{"compound": "rhombohedral ZrRuZn17", "space_group": "R3m", "method": "ML-DFT-r2SCAN", "formation enthalpy [eV per atom]": -0.1}
{"compound": "Zr4Ta2Al3C3", "space_group": "C2/c", "method": "ML-DFT-r2SCAN", "formation enthalpy [eV per atom]": -0.7}
{"compound": "hexagonal Mn2Ru4AlZr", "space_group": "P-6", "method": "ML-DFT-r2SCAN", "formation enthalpy [eV per atom]": -0.3}
{"compound": "trigonal Sr12Mn3Sn3Bi8P12", "space_group": "P3", "method": "ML-r²SCAN+rVV10", "formation enthalpy [eV per atom]": -0.9}
{"compound": "orthorhombic MgThO3", "space_group": "Pna21", "method": "ML-DFT-r2SCAN", "formation enthalpy [eV per atom]": -3.5}
{"compound": "tetragonal PtCu2Zn4", "space_group": "I4/mmm", "method": "ML-DFT-r2SCAN", "formation enthalpy [eV per atom]": -0.2}
{"compound": "monoclinic Zr9Al2Fe4Co21Si12", "space_group": "C2/m", "method": "ML-DFT-r2SCAN", "formation enthalpy [eV per atom]": -0.6}
{"compound": "orthorhombic V2Zn3Ir3", "space_group": "Pbam", "method": "ML-DFT-r2SCAN", "formation enthalpy [eV per atom]": -0.4}